| Crystal | Space group | Functional | Remark | Result |
|---|---|---|---|---|
| Sc2NiGe2 | C2/m | ML-r2SCAN | - | longitudinal sound velocity 5.87 km/s |
| C<sub>14</sub>H<sub>7</sub>Cl<sub>2</sub>FN<sub>2</sub>Te<sub>3</sub> | #2 | ML-r²SCAN + spin-orbit coupling | - | coefficient α of the linear-in-k spin splitting in the conduction band 0.0000 eV Å |
| Cs2Sn2Se5 | C2/c | ML-r²SCAN+rVV10 | - | E(VB) − E(VB−1) 0.004 eV |
| TbAsO<sub>4</sub>(100) (I4<sub>1</sub>/amd)/RbLaSe<sub>2</sub>(0001) (R-3m) heterojunction | - | ML-r²SCAN+rVV10 with HSE06 band edges | 4f levels left out | CBO (film relative to the substrate) -2.22 eV |